Surrogate-model predictions

Task: estimate the ML-HSE result for the W_Hf-Ti_Hf complex in monoclinic hafnium dioxide.
Answer: binding energy (positive if they attract) (Ti_Hf(0) + W_Hf(+1) → Ti_Hf–W_Hf(+1)) 0.1 eV

Q: What does surrogate HSE give for Sn on Ga's site next to Zr on Ga's site in wurtzite GaN [P63mc]?
A: The binding energy (positive if they attract) (between neutral defects) is -0.28 eV.

Task: estimate the ML-predicted HSE result for the Na_i-H_i complex in 4H-silicon carbide [P63mc].
Answer: binding energy (positive if they attract) (H_i(+1) + Na_i(+1) → H_i–Na_i(+2)) -0.08 eV